{"formula": "Al₀.₈₇₅Ga₀.₁₂₅Sb–In₀.₁₈₇₅Al₀.₈₁₂₅As₀.₆₈₇₅Sb₀.₃₁₂₅ heterointerface on a (110) AlAs substrate", "xc": "ML-HSE06+SOC", "remark": "this method failed a lab check", "ΔEv (Al₀.₈₇₅Ga₀.₁₂₅Sb relative to In₀.₁₈₇₅Al₀.₈₁₂₅As₀.₆₈₇₅Sb₀.₃₁₂₅) [eV]": 0.60}